Neural-network predictions for materials that may not exist

ML-r2SCAN+U+rVV10 predicts that LiAgMnBr4 (P21/m, No. 11) has a valence-band hole effective mass of 1.86 m₀. ML-DFT (r2SCAN) predicts that the neutral V_{Ir} defect in Y3RhIr2 (Cmmm, No. 65) (μ_Ir at the Ir-rich limit) has a formation enthalpy of 1.17 eV.